Machine-learning estimates, not calculations

## P4/mbm Mo3B2(100) on Pmn21 AgCu2PS4(010)
surrogate r2SCAN+rVV10 results
remark: this method failed a lab check: work of separation
separation work: 3.09 J/m²

## Cmcm BaPd(010) on Pm-3m CsBr(110)
surrogate r2SCAN+rVV10 results
remark: this method failed a lab check: work of separation
separation work: 0.35 J/m²

## Pm-3m PbTiO3(100) on P4/nmm LaCuOSe(102)
surrogate r2SCAN+rVV10 results
separation work: 1.48 J/m²

## Sc(0001) on ZrC(001) (rock salt structure)
surrogate r2SCAN+rVV10 results
remark: this method has passed no lab check, and failed one on pairs that react
ideal work of separation (W_sep): 2.85 J/m²

## baddeleyite-structured ZrO2(111)/CoAl(110) interface
surrogate r2SCAN+rVV10 results
remark: this method failed a lab check: a work of adhesion's change between two substrates
ideal work of separation (W_sep): 1.28 J/m²

## AlB2-type ThNi2(0001)/bcc W(111) interface
surrogate r2SCAN+rVV10 results
separation work: 5 J/m²

## Ti(0001) on LiAlO2(100) (γ-LiAlO2 structure)
surrogate r2SCAN+rVV10 results
remark: this method failed a lab check: a work of adhesion's change between two substrates
ideal work of separation (W_sep): 1.28 J/m²

## VSi2(11−21)/Ru(0001) interface
surrogate r2SCAN+rVV10 results
remark: this method has passed no lab check, and failed one on pairs that react
ideal work of separation (W_sep): 4.84 J/m²

## fcc Pd(111)/cubic Co2MnGa(111) interface
surrogate r2SCAN+rVV10 results
separation work: 4.48 J/m²

## P63/mmc Mg(10-10) on P63/mmc Tl(0001)
surrogate r2SCAN+rVV10 results
separation work: 1.11 J/m²

## I4/mcm V5Si3(100) on P4/mcc NbTe4(110)
surrogate r2SCAN+rVV10 results
separation work: 3.04 J/m²

## Cmcm FeAl6(100) on Fd-3m NdMg2(110)
surrogate r2SCAN+rVV10 results
separation work: 2.41 J/m²

## α-CdP2(100)/tetragonal Ba2CaWO6(001) interface
surrogate r2SCAN+rVV10 results
separation work: 0.71 J/m²

## orthorhombic W2C(010)/bcc W(110) interface
surrogate r2SCAN+rVV10 results
separation work: 5.76 J/m²

## tetragonal W2B(001)/cubic YSe(100) interface
surrogate r2SCAN+rVV10 results
separation work: 2.35 J/m²

## P6/mmm TiB2(0001) on P-31m Ta2N(0001)
surrogate r2SCAN+rVV10 results
separation work: 8.86 J/m²

## NiAs-type RhTe(10-11)/orthorhombic BaZnOS(001) interface
surrogate r2SCAN+rVV10 results
remark: this method failed a lab check: work of separation
separation work: 0.91 J/m²

## Fd-3m LuRh2(110) on Pa-3 MgTe2(110)
surrogate r2SCAN+rVV10 results
remark: this method failed a lab check: work of separation
separation work: 2.43 J/m²

## tetragonal CuAl2(211)/cubic HfPdSn(110) interface
surrogate r2SCAN+rVV10 results
remark: this method failed a lab check: work of separation
separation work: 2.66 J/m²

## cubic Ba3SnO(110)/cubic KNiF3(100) interface
surrogate r2SCAN+rVV10 results
remark: this method failed a lab check: work of separation
separation work: 0.75 J/m²

## monoclinic Ga2Se3(010)/monoclinic Cu2SiSe3(010) interface
surrogate r2SCAN+rVV10 results
separation work: 1.08 J/m²

## I4/mmm SnF4(001) on Fm-3m LiI(110)
surrogate r2SCAN+rVV10 results
separation work: 0.32 J/m²

## HfSiO4(100)/Tl(0001) interface
surrogate r2SCAN+rVV10 results
remark: this method failed a lab check: a work of adhesion's change between two substrates
ideal work of separation (W_sep): 0.49 J/m²

## Fm-3m Pd(111) on Fd-3m SrPd2(110)
surrogate r2SCAN+rVV10 results
separation work: 2.85 J/m²